We used a machine-learned model to estimate what the named method would give for every value below; these are not calculations or measurements. Some random noise has been added.

Surrogate HSE06 hybrid DFT E_bind (positive = bound) for neutral pair from neutral constituents for a nitrogen–tellurium defect pair (N_{Si}–Te_{Si}) in diamond cubic silicon: 2.6 eV.
Here the relaxed separation energy per unit area for a film of Ru (0001) on B-terminated ScB2 (11-21) (aluminium diboride type) with Cl at a coverage of 1/3 ML at the interface (remark: this method has passed no lab check, and failed one on pairs that react) is given by surrogate r²SCAN+rVV10 as 0.9 J/m².
For the pair binding energy (positive = bound) for neutral defects for Sb on O's site next to Zr on In's site in InGaZnO4 (P2/m, an ordered alloy), the surrogate HSE06 hybrid DFT value is 0.87 eV.
The surrogate HSE06 hybrid DFT result for the binding energy Eb (energy cost of separating the pair) for neutral defects of Mn on Si's site next to Pd on Zr's site in ZrSiO4 (I41/amd) is 1.9 eV.
The segregation energy (best interface site versus semiconductor bulk, negative values favour pile-up) obtained with surrogate r2SCAN meta-GGA for a single Ag interstitial at the interface between PtAl2 (relaxed from COD 9009032) and Ge (001) (remark: an idealized interface) is about -2.1 eV.
Surrogate HSE06 hybrid DFT predicts the E_bind for neutral pair from neutral constituents (positive if bound) for an As_Si-Ruᵢ pair in Si to be 0.2 eV.
The surrogate HSE06 hybrid DFT pair binding energy for neutral defects (positive = bound) for a pair made of a hydrogen-for-oxygen substitution and an antimony-for-zinc substitution (HO–SbZn) in indium gallium zinc oxide (P2/m, no. 10, ordered alloy) is about 2.0 eV.
Next is interstitial Ru in the interfacial region of Er3Si5/Si (110) (remark: an idealized interface), where surrogate r2SCAN meta-GGA puts the segregation energy (best interface site versus semiconductor bulk, negative values favour pile-up) at -2.62 eV.
